Surrogate-model predictions

ML-estimated HSE06 gives a pair made of Ni at an interstitial site and C incorporated on the Hf sublattice (Ni(i)–C(Hf)) in polar orthorhombic HfO2 (Pca21, No. 29) a binding energy (energy released on pairing) for C(Hf)^{0} + Ni(i)^{3+} -> (C(Hf)–Ni(i))^{3+} of 2.2 eV.
estimated HSE06 gives Y on W's site next to a vacancy of S in 2H-WS2 (P63/mmc) a binding energy (energy released on pairing) for Fermi energy at the conduction band edge of 0.23 eV.
estimated HSE06 gives Cd on Zr's site next to N on O's site in monoclinic ZrO2 (P21/c) a binding energy (energy released on pairing) for Fermi energy at the conduction band edge of -0.43 eV.
surrogate HSE06 predicts that a pair made of Sb incorporated on the Al sublattice and La incorporated on the Al sublattice (Sb(Al)–La(Al)) in w-AlN has a binding energy (energy released on pairing) for La(Al)^{0} + Sb(Al)^{2+} -> (La(Al)–Sb(Al))^{2+} of 0.16 eV.
surrogate HSE06 predicts that a pair made of a Si vacancy defect and In incorporated on the Si sublattice (Vac(Si)–In(Si)) in orthorhombic N2 O1 Si2 (Cmc21, No. 36) has a binding energy (energy released on pairing) for In(Si)^{-} + Vac(Si)^{2-} -> (In(Si)–Vac(Si))^{3-} of -0.33 eV.
estimated HSE06 gives a pair made of Cl at an interstitial site and B incorporated on the In sublattice (Cl(i)–B(In)) in ZB InP a binding energy (energy released on pairing) for B(In)^{0} + Cl(i)^{0} -> (B(In)–Cl(i))^{0} of 0.55 eV.
surrogate HSE06 predicts that a pair made of Sn incorporated on the Al sublattice and Re incorporated on the Al sublattice (Sn(Al)–Re(Al)) in alpha-Al2O3 (R-3c, No. 167) has a binding energy (energy released on pairing) for Re(Al)^{0} + Sn(Al)^{-} -> (Re(Al)–Sn(Al))^{-} of 0.79 eV.
ML-HSE06 predicts that a pair made of Ba incorporated on the Ga sublattice and Al incorporated on the In sublattice (Ba(Ga)–Al(In)) in CuAu-I ordered InGaAs2 (P-4m2, No. 115) (an ordered alloy) has a binding energy (energy released on pairing) for Fermi energy at mid-gap of 0.23 eV.